Please note that all values here are machine-learned estimates of the indicated method's results, not actual calculations or measurements. Some random noise has been added.

Estimated solute segregation energy (energy with the dopant at its preferred interface site less that with it in the semiconductor) for a single aluminum interstitial at the interface between TiCu₂Al and Si(110) (remark: an idealized interface) (ML-predicted DFT-r2SCAN): -2.6 eV.
Our ML-predicted DFT-r2SCAN estimate of the interfacial segregation energy (energy at the preferred interface site, taking the semiconductor interior as zero) for the nitrogen-on-Si substitution at the boundary between Si(111) and a film of Os (remark: an idealized interface) is -2.0 eV.
ML-predicted DFT-r2SCAN | the gold interstitial at the interface of ErSi on SiGe(001) (remark: an idealized interface) | best-site segregation energy (interface minus semiconductor interior) | -3.73 eV
Next is the a-Hf₀.₅Zr₀.₅O₁.₄₅N₀.₃₆/Si(001) heterointerface hosting a single silver interstitial (remark: an idealized interface; a learned potential made the glass), where ML-predicted DFT-r2SCAN puts the bulk-to-interface segregation energy at -2.0 eV.
With exchange and correlation described by ML-predicted DFT-r2SCAN, the interfacial segregation energy (energy at the preferred interface site, taking the semiconductor interior as zero) for an interstitial zirconium atom at the plane of contact between WGe₂ and Ge(111) (remark: an idealized interface) is about -2.1 eV.
The interfacial segregation energy (energy at the preferred interface site, taking the semiconductor interior as zero) obtained with ML-predicted DFT-r2SCAN for carbon at a site normally held by Si at the buried interface of ScPt₃ (relaxed from COD 1523300)-covered Si(111) (remark: an idealized interface) is -0.77 eV.
The short answer is that the ML-predicted DFT-r2SCAN segregation energy (final minus initial energy as the dopant leaves the semiconductor interior for the best interface site) for one bismuth atom in place of a host Si atom sitting between the La₂Ni₃ (relaxed from COD 1540869) film and the Si(110) surface (remark: an idealized interface) is -1.9 eV.
ML-predicted DFT-r2SCAN | a single tellurium atom replacing Si at the plane of contact between BaGe and Si(001) (remark: an idealized interface) | segregation energy (minimum dopant energy over interface sites minus its energy within the semiconductor) | about -2.3 eV
Within ML-predicted DFT-r2SCAN, the solute segregation energy (energy with the dopant at its preferred interface site less that with it in the semiconductor) for interstitial hafnium sitting between the Y₂Au film and the Ge(001) surface (remark: an idealized interface) comes to -1.71 eV.
For the dopant segregation energy (positive if the dopant prefers the semiconductor interior to every interface site) of an extra palladium atom between lattice sites at the SiGe(110) face beneath a layer of YPb₂ (remark: an idealized interface), ML-predicted DFT-r2SCAN yields -2.4 eV.
Turning to the boron-on-Si substitution at the Be₅Au (relaxed from COD 1510596)/Si(110) interface (remark: an idealized interface), the ML-predicted DFT-r2SCAN interface segregation energy (referenced to the dopant inside the semiconductor, negative if the best interface site attracts it) amounts to about -0.7 eV.
ML-predicted DFT-r2SCAN segregation energy (best interface site versus semiconductor bulk, negative values favour pile-up) for Cr₃Si on Si(110) with the Te_Si substitutional defect at the interface (remark: an idealized interface): -2.1 eV.
The bulk-to-interface segregation energy for an interface between a-TiO₂ and Si(001) containing the Nb_i defect (remark: an idealized interface; a learned potential made the glass), according to ML-predicted DFT-r2SCAN, is 0.3 eV.
For reference, the ML-predicted DFT-r2SCAN interface segregation energy (lowest-energy interface site minus semiconductor bulk site) for substitutional bismuth at the plane of contact between a-Al₀.₆Hf₀.₄O₁.₇ and SiGe(001) (remark: an idealized interface; a learned potential made the glass) is -0.62 eV.
At the ML-predicted DFT-r2SCAN level, the interfacial dopant segregation energy for nitrogen substituting for Si at the interface that SiGe(110) forms with ErSb (remark: an idealized interface) is -2.7 eV.
Going by ML-predicted DFT-r2SCAN, the interfacial segregation energy (energy at the preferred interface site, taking the semiconductor interior as zero) for platinum at an interstitial site placed at the Sr (fcc)-on-Si(111) interface (remark: an idealized interface) should be -2.8 eV.
Here the segregation energy (final minus initial energy as the dopant leaves the semiconductor interior for the best interface site) for substitutional beryllium placed at the NiSi₂ (fluorite type)-on-Ge(110) interface (remark: an idealized interface) is given by ML-predicted DFT-r2SCAN as -0.8 eV.
Q: What is the ML-predicted DFT-r2SCAN interfacial dopant segregation energy for an interstitial lithium atom at the boundary between Si(001) and a film of Gd (remark: an idealized interface)? A: -0.3 eV.
